(100) In<sub>2</sub>Si<sub>3</sub>Pd<sub>5</sub> surface (Cmcm, no. 63) by ML-r2SCAN → work function Φ 4.5 eV
Li<sub>2</sub>HoVO<sub>2</sub>Se<sub>2</sub> (P4mm, no. 99), molybdenum-for-vanadium substitution (Mo<sub>V</sub>) by ML-DD-RSH-CAM (remark: further charges may be stable; 4f levels left out) → trap level E<sub>t</sub> − E<sub>v</sub> (+1/0) 1.6 eV
NiAl(110) on NaCl(110) (rock salt structure) by ML-r2SCAN+rVV10 with HSE06 band edges → Schottky barrier Φ<sub>n</sub> 3.0 eV
strontium monosilicide/c-BN (001) by ML-r2SCAN with HSE06 band edges (remark: this method failed a lab check) → Schottky barrier Φ<sub>n</sub> 2.8 eV
(105) Ir<sub>2</sub>Nb<sub>2</sub>Ca surface (I4/mmm, no. 139) by ML-r2SCAN → work function Φ 3.4 eV
a-Zr<sub>0.8</sub>Nb<sub>0.2</sub>O<sub>2.1</sub>/4H-SiC interface by ML-r2SCAN with hybrid band edges (remark: a learned potential made the glass; this method failed a lab check) → conduction band offset (Zr<sub>0.8</sub>Nb<sub>0.2</sub>O<sub>2.1</sub> relative to 4H-SiC) 0.0 eV
MgPr<sub>2</sub>O<sub>4</sub> (Pbam, no. 55) by ML-r2SCAN (remark: without LO-TO splitting) → top zone-centre optical mode 589 cm⁻¹
Pm-3m TmIn3(100) on I-42d CuGaTe2(110) by ML-r2SCAN+rVV10 (remark: this method failed a lab check) → separation work 1.2 J m⁻²
ordered ZnSe<sub>0.25</sub>S<sub>0.75</sub> (R3m, no. 160), vanadium-for-zinc substitution by ML-HSE06 (remark: further charges may be stable) → trap level E<sub>t</sub> − E<sub>v</sub> (+1/0) 1.4 eV
CrGeO3 (C2/m), (100) surface by ML-r2SCAN → E<sub>surf</sub> 0.3 J m⁻²
AuPb3 on 4H-SiC(0001) by ML-r2SCAN with HSE06 band edges (remark: this method failed a lab check) → Schottky barrier Φ<sub>n</sub> 1.4 eV
Fm-3m KF(100) on Fm-3m MgSe(100) by ML-r2SCAN+rVV10 (remark: this method failed a lab check) → separation work 0.4 J m⁻²
CuZn(110) on SrO-ended SrTiO3(001) (cubic perovskite structure) by ML-r2SCAN+rVV10 with HSE06 band edges → Schottky barrier Φ<sub>n</sub> 1.1 eV
barium telluride (100) (Fm-3m) on top of zinc metatitanate (0001) (R-3) by ML-r2SCAN+rVV10 with HSE06 band edges → valence band offset (BaTe relative to ZnTiO<sub>3</sub>) 2.7 eV
Ni<sub>2</sub>Ga<sub>3</sub>/InAlP<sub>2</sub> (001) by ML-r2SCAN → γ<sub>int</sub> 1.0 J m⁻²
largely disordered Sc on amorphous ZrO2 with 7 O/nm² between them by ML-r2SCAN (remark: a learned potential made the glass) → unrelaxed W<sub>ad</sub> 4.4 J m⁻²